Estimated by a model fitted to DFT

At the ML-predicted HSE06 level, the C_O-I_O complex in orthorhombic Si2N2O shows a pair binding energy (C_O(+1) + I_O(+1) → C_O–I_O(+2)) of 0.36 eV.

According to ML-HSE06, a vacancy left by a missing Si atom in the first coordination shell of Te occupying one C site in 3C-SiC (remark: shallow levels aren't counted) has a position of the +2/+1 level above the VBM of 0.04 eV.

At the ML-HSE06 level, the 1NN complex of interstitial Cl with O at a site normally held by Zn in wurtzite ZnO (remark: shallow levels aren't counted) shows a transition level above valence band (0/-1) of 1.86 eV.

At the ML-predicted HSE06 level, B migration by the interstitial mechanism in GeO2 [P3121] (α-quartz, charge +3) shows a rate-limiting migration barrier of 0.9 eV.

At the ML-predicted HSE06 level, K on Sc's site next to Nb on Sc's site in cubic Sc2O3 [Ia-3] shows a binding energy (positive if they attract) (Fermi level at the conduction band's bottom) of -0.09 eV.

According to ML-HSE06, the Be_Si-S_O complex in alpha-quartz SiO2 [P3221] has an energy released by the reaction Be_Si(+1) + S_O(+1) → Be_Si–S_O(+2) of 6.13 eV.

According to ML-predicted HSE06, Mg on B's site next to Y on B's site in h-BN [P63/mmc] (remark: shallow levels aren't counted) has a thermodynamic charge transition level (+2/+1) from the valence band of 0.21 eV.

According to estimated HSE06, a nearest-neighbor pair of a Cr_i interstitial and a zinc atom occupying an aluminum site in α-Al2O3 has an energy gain upon Zn_Al(-1) + Cr_i(+2) → Zn_Al–Cr_i(+1) of 1.32 eV.

According to ML-estimated HSE06, Ag on Mo's site next to interstitial H in bulk 2H-MoS2 has a complex binding energy, Ag_Mo(-2) + H_i(+1) → Ag_Mo–H_i(-1) of 1.48 eV.

At the surrogate HSE06 level, P on Si's site next to interstitial Fe in diamond cubic Si shows a binding energy (positive if they attract) (between neutral defects) of 0.01 eV.

At the ML-predicted HSE06 level, a complex of Br on the O site and La replacing a Sr atom in tetragonal SrTiO3 shows a charge-neutral pair binding energy of -0.2 eV.

According to estimated HSE06, the Ga_In–V_In complex in charge state -3 in bixbyite In2O3 has an activation energy for migration of 2.09 eV.